Properties predicted by machine learning for materials that may not exist (not simulated directly):

crystal  symmetry  system  method  remark  result
calcium aluminum hafnium oxide (CaAl2HfO6)  C2/c  -  ML-r2SCAN  -  mean κ_lat at 300 K with no phonon–isotope scattering (r2SCAN phonon BTE) 5.3 W/mK
manganese zirconium oxide (MnZrO3)  R-3  (4-3-11) slab, from the bulk band edges  ML-r2SCAN+U  -  ionization potential 5.79 eV
gallium tin telluride (Ga6SnTe10)  C2  (11-1) slab, from the bulk band edges  ML-HSE06  -  ionization potential 5.40 eV
H23C21S2N3O7  Pc  oxygen vacancy, in the growth environment that most promotes this defect  ML-r2SCAN with HSE06 band edges  further charges may be stable  ΔH_f (E_F = E_VBM + E_g/2) 0.20 eV
fcc Pt (110) grown on tetragonal WO3 (001)  -  -  ML-r2SCAN+rVV10  this method failed a lab check  work of interfacial separation 0.84 J/m²
(041) Zr2SiN surface  Cmcm  -  ML-r2SCAN  -  work function 3.55 eV
RbClTeO3F4  P-1  -  ML-HSE06  -  total (electronic + ionic) dielectric constant 5.48
SnIn2AlSe4S2  I-42m  -  ML-r2SCAN+rVV10  -  shear modulus 14.2 GPa
InZn3YP2S4  P-1  -  ML-r2SCAN+rVV10  -  bulk modulus K 61 GPa
C  P6_3/mmc  dilute Al solute  ML-r2SCAN+rVV10  -  dissolution energy from the elemental solute 6.03 eV
strontium oxide (SrO)  P6_3/mmc  (10-10) slab  ML-r2SCAN  -  ionization potential 3.23 eV
tetragonal Cu2ZnGeSe4 (103) grown on orthorhombic Bi2O2S (110)  -  -  ML-r2SCAN+rVV10  this method failed a lab check  work of interfacial separation 0.62 J/m²
amorphous La55Si37Ti8 oxide  -  -  ML-r2SCAN  a learned potential made the glass  energy of formation -3.44 eV/atom
Nb  Im-3m  dilute Ge solute  ML-r2SCAN  -  dissolution energy from the elemental solute -1.02 eV
zirconium hafnium selenide (ZrHfSe4)  P2/m  (001) slab  ML-r2SCAN+D4  -  surface energy γ 0.14 J/m²
intermetallic AgInGa  F-43m  -  ML-r2SCAN  -  free-carrier plasma frequency 8.23 eV